crystal	symmetry	functional	result
HfIrBi	No. 216	ML-r2SCAN	mean linear thermal expansion at 300 K 7.3 ppm/K
TcN	No. 194	ML-r2SCAN, quasi-harmonic to first order	mean linear thermal expansion at 300 K by r2SCAN 6.1 10⁻⁶/K
BeInBO₄	No. 82	ML-r2SCAN, quasi-harmonic to first order	mean linear thermal expansion at 300 K by r2SCAN 3.9 10⁻⁶/K
La₃Ta₂₁AlW₂₈C₂₄	No. 1	ML-r2SCAN	mean linear thermal expansion at 300 K 4.5 ppm/K
Li₂LuHfN₃	No. 160	ML-r2SCAN	mean linear thermal expansion at 300 K 10.4 ppm/K
Nb6BiSb	Pm-3	ML-r2SCAN, quasi-harmonic to first order	mean linear thermal expansion at 300 K by r2SCAN 7.3 10⁻⁶/K
Mg2ScAl3FeNi3	Imm2	ML-r2SCAN, quasi-harmonic to first order	mean linear thermal expansion at 300 K by r2SCAN 12.2 10⁻⁶/K
V2WMo	Fm-3m	ML-r2SCAN, quasi-harmonic to first order	mean linear thermal expansion at 300 K by r2SCAN 6.1 10⁻⁶/K
CdGa₂Se₂	No. 189	ML-r2SCAN+rVV10	mean linear thermal expansion at 300 K 12.8 ppm/K
FeGa₂Se₄	No. 82	ML-r2SCAN	mean linear thermal expansion at 300 K 8.8 ppm/K
W₃Co₃C	No. 227	ML-r2SCAN	mean linear thermal expansion at 300 K 7.2 ppm/K
C₂₂H₁₆F₆N₄O₈S₂U	No. 2	ML-r2SCAN+rVV10, quasi-harmonic to first order	mean linear thermal expansion at 300 K by r2SCAN 19.4 10⁻⁶/K
Ga4BiAs3	P-43m	ML-r2SCAN+rVV10	mean linear thermal expansion at 300 K 6.8 ppm/K
CuHg₂ScS₄	No. 82	ML-r2SCAN, quasi-harmonic to first order	mean linear thermal expansion at 300 K by r2SCAN 6.0 10⁻⁶/K
SrZn₇Se₈	No. 216	ML-r2SCAN	mean linear thermal expansion at 300 K 8.2 ppm/K
EuAg₆B₄	No. 191	ML-r2SCAN, quasi-harmonic to first order	mean linear thermal expansion at 300 K by r2SCAN 15.2 10⁻⁶/K
TaVInC	I4/mmm	ML-r2SCAN	mean linear thermal expansion at 300 K 7.3 ppm/K
VRe₂Co₉	No. 160	ML-r2SCAN, quasi-harmonic to first order	mean linear thermal expansion at 300 K by r2SCAN 9.5 10⁻⁶/K
SrLaSF₃	No. 129	ML-r2SCAN, quasi-harmonic to first order	mean linear thermal expansion at 300 K by r2SCAN 16.5 10⁻⁶/K
LiCo2Al	I4/mmm	ML-r2SCAN, quasi-harmonic to first order	mean linear thermal expansion at 300 K by r2SCAN 14.7 10⁻⁶/K
LiMn₃N₅	No. 121	ML-r2SCAN	mean linear thermal expansion at 300 K 6.5 ppm/K
Ba2Y17	P63/mmc	ML-r2SCAN, quasi-harmonic to first order	mean linear thermal expansion at 300 K by r2SCAN 10.8 10⁻⁶/K
Ta₃V₂WC	No. 227	ML-r2SCAN, quasi-harmonic to first order	mean linear thermal expansion at 300 K by r2SCAN 5.2 10⁻⁶/K
LaNiAg	No. 194	ML-r2SCAN, quasi-harmonic to first order	mean linear thermal expansion at 300 K by r2SCAN 14.2 10⁻⁶/K